Output of a DFT surrogate for possibly hypothetical materials (not calculations)

Calculations on La6Y4Zn5In5Rh20 (space group P-3m1, #164) with ML-r2SCAN yield a volume of 18.8 Å³/atom.